Learned estimates of DFT results for materials that may not exist:

We ran ML-r2SCAN on V4SnC2 [R-3m] and found that its reflectance at 450 nm is 49 %.
We ran ML-r2SCAN on BaCuGa2Zn [I-4m2] and found that its reflectance at 450 nm is 51 %.